Surrogate-model predictions for materials that may not exist (not first-principles results)

ML-r²SCAN+rVV10 and r²SCAN predicts that SrMg5Si2P8 (I41/amd) has a highest polar LO phonon frequency of 541 cm^-1.

ML-r2SCAN gives intermetallic Be3Sn7 (Im-3m) a phonon free energy at 298 K of -39 meV per atom.